Estimates from a network trained on simulations for materials that may not exist (not simulated directly)

ScAlAs2 [P-4m2], Al on Sc's site, in the growth that favours it most
functional: ML-r2SCAN with HSE06 band edges
remark: further charges may be stable
formation energy with the Fermi level at midgap: -0.09 eV

Al1 As1 Te1 Zn1 [Pmma]
functional: ML-r2SCAN+rVV10
lattice contribution to the thermal conductivity at room temperature (directional average, single isotope per element, r2SCAN + BTE): 14.2 W/m·K

C6H2NCl5 [Cc]
functional: ML-HSE06
estimated bandgap energy: 4.29 eV

Ge1 S4 Sc5 [I4/m]
functional: ML-r²SCAN
bulk elastic modulus: 98 GPa

amorphous (In<sub>2</sub>O<sub>3</sub>)<sub>0.353</sub>(SiO<sub>2</sub>)<sub>0.496</sub>(Ga<sub>2</sub>O<sub>3</sub>)<sub>0.15</sub>
functional: ML-r2SCAN+rVV10
remark: a learned potential made the glass
formation energy: -2.24 eV/atom

barium(110) deposited on ζ-Fe2N-structured dimolybdenum carbide (110)
functional: ML-r2SCAN+rVV10
remark: this method failed a lab check
ideal work of separation: 2.17 J/m²

Li5Ge2 [R-3m]
functional: ML-r2SCAN+rVV10
shear modulus μ: 34.1 GPa

Cu1 Sc5 Te4 [I4/m], neutral vacant tellurium site (VTe), Te-rich chemical potentials
functional: ML-r²SCAN
formation enthalpy: 3.88 eV

amorphous (Ta<sub>2</sub>O<sub>5</sub>)<sub>0.575</sub>(ZrO<sub>2</sub>)<sub>0.315</sub>(TiO<sub>2</sub>)<sub>0.11</sub>
functional: ML-r2SCAN+rVV10
remark: a learned potential made the glass
mass density (ρ): 7.04 g/cm3

Ag1 Ce1 O1 Se1 [R-3m]
functional: ML-r²SCAN
estimated bandgap energy: 0.35 eV

cobalt(0001) deposited on wolframite-structured magnesium tungstate (010)
functional: ML-r2SCAN+rVV10 with HSE06 band edges
φ<sub>Bn</sub>: 0.75 eV

O18 Si5 Zr4 [C2/c]
functional: ML-r²SCAN
static relative permittivity: 10.9